Surrogate-model predictions

compound & method & remark & work of separation [J m⁻²] \\
\hline
TiAl (001) (P4/mmm)/SrAgP (10-10) (P6_3/mmc) interface & ML-predicted r²SCAN+rVV10 & this method failed a lab check: work of separation & 1.62 \\
Cmcm TaB(010) on R-3c Ni3C(10-14) & ML-predicted r²SCAN+rVV10 & - & 5.74 \\
F-43m InAs(110) on Fm-3m Mg2Sn(111) & ML-predicted r²SCAN+rVV10 & - & 0.76 \\
NdGa2 (10-12) (P6/mmm)/Zr (0001) (P6_3/mmc) interface & ML-predicted r²SCAN+rVV10 & - & 2.81 \\